Machine-learning estimates for possibly hypothetical materials.

ML-r2SCAN run on HfMn2Pd9 in P4/mmm finished: spin-orbit-corrected cohesive energy E_coh = 4.7 eV atom⁻¹
ML-r²SCAN+rVV10 run on Na7O2ICl2 in I4/mmm, tetragonal finished: predicted lowest direct bandgap = 2.8 eV
ML-r²SCAN+rVV10 run on R-3m KLaO2(0001) on Fm-3m CaS(100) finished: interfacial dipole = -0.5 eV
ML-r²SCAN+U run on KSc2Hf4B10O2 in P-6m2 finished: predicted band gap in the presence of spin-orbit coupling = 0.0 eV
ML-r2SCAN run on TiNi4Si in Cmmm, orthorhombic finished: L* = 79
ML-r2SCAN run on HfSnO4 in P21212, orthorhombic finished: electron Fröhlich coupling constant = 1.6
ML-r2SCAN run on Sc2In3Co4Ge3Rh in C2/m, monoclinic finished: transport spin polarisation = 18 %
ML-r2SCAN run on CaRuGa4 in Pmma finished: crystal density = 6.4 g/cc